Machine-learning estimates, not calculations

{"formula": "alpha-alumina", "sg": "No. 167", "case": "complex of a silver substitutional on aluminum and the carbon interstitial (Ag_Al–C_i)", "xc": "surrogate hybrid DFT (HSE06)", "binding energy of the complex (isolated defects minus complex) for Ag_Al^2- + C_i^+ → (Ag_Al-C_i)^- [eV]": 1.58}
{"formula": "α-quartz silica", "case": "complex of the sodium interstitial and interstitial silicon (Na_i–Si_i)", "xc": "ML-estimated hybrid DFT (HSE06)", "binding energy of the complex (isolated defects minus complex) for neutral defects [eV]": 3.08}